Neural-network predictions for materials that may not exist:

With ML-r²SCAN, we obtain for amorphous Ti62La38 oxide (remark: a learned potential made the glass) a static dielectric constant of 26.

With ML-r²SCAN, we obtain for a-Ti0.47La0.32Nb0.21O1.94 (remark: a learned potential made the glass) a static dielectric constant of 26.

With ML-r²SCAN, we obtain for a-Sn0.87Ga0.13Ox (remark: a learned potential made the glass) a static dielectric constant of 14.

Calculations on amorphous Zn67Fe16Sn10Si7 oxide with ML-r²SCAN (remark: a learned potential made the glass) yield a static dielectric constant of 13.

With ML-r²SCAN, we obtain for amorphous Si48Mo33Al19 oxynitride with 32% N (remark: a learned potential made the glass) a static dielectric constant of 10.

Calculations on amorphous Ti45Nb29Al26 oxide with ML-r²SCAN (remark: a learned potential made the glass) yield a static dielectric constant of 21.

Calculations on amorphous In58Si42 oxide with ML-r²SCAN (remark: a learned potential made the glass) yield a static dielectric constant of 10.

Calculations on a-Zn0.44Ge0.32Se0.2Sb0.04 with ML-r²SCAN (remark: a learned potential made the glass) yield a static dielectric constant of 19.